cubic GePd₃ (Pm-3m, #221) was studied in ML-r2SCAN, where its bulk resistivity at room temperature equals 36 uOhm cm.
Within ML-r2SCAN, monoclinic MnCoAs₆ (C2/m, #12) is found to have a bulk resistivity at room temperature of 85 uOhm cm.
Within ML-r2SCAN, orthorhombic PrIr₂YSi₂ (Cmmm, #65) is found to have a bulk resistivity at room temperature of 38 uOhm cm.
Within ML-PBEsol, rhombohedral La₂RhPt₆B (R-3m, #166) is found to have a bulk resistivity at room temperature of 37 uOhm cm.
orthorhombic ZrRhPtIn (Pmmm, #47) was studied in ML-PBEsol + SOC, where its bulk resistivity at room temperature equals 23 uOhm cm.
Within ML-r2SCAN, hexagonal Cs₂Rb₂Sb₆Rh₇ (P6₃mc, #186) is found to have a bulk resistivity at room temperature of 68 uOhm cm.
Within ML-PBEsol, cubic CoNiBe₂ (Fm-3m, #225) is found to have a bulk resistivity at room temperature of 3.6 uOhm cm.
tetragonal Y₂MnN₂ (I4/mmm, #139) was studied in ML-r2SCAN, where its bulk resistivity at room temperature equals 42 uOhm cm.
tetragonal TiNi₂Si₂ (I4/mmm, #139) was studied in ML-PBEsol, where its bulk resistivity at room temperature equals 15 uOhm cm.
trigonal Sr₂MgSn₆ (P-3m1, #164) was studied in ML-PBEsol + SOC, where its bulk resistivity at room temperature equals 37 uOhm cm.
tetragonal SrSnAs (P4/nmm, #129) was studied in ML-PBEsol + SOC, where its bulk resistivity at room temperature equals 48 uOhm cm.
Within ML-r2SCAN, rhombohedral La₆Be₂C₇ (R-3m, #166) is found to have a bulk resistivity at room temperature of 106 uOhm cm.